# Predictions of a model fitted to DFT for possibly hypothetical materials (not simulated directly)

We ran ML-r2SCANh on La3Al5O12 garnet (remark: without LO-TO splitting) and found that its highest optical phonon frequency at Γ is 823 1/cm. When NiGaCrO4 (Imma) is calculated with ML-r2SCAN+U (remark: without LO-TO splitting), the highest optical phonon frequency at Γ is 704 1/cm.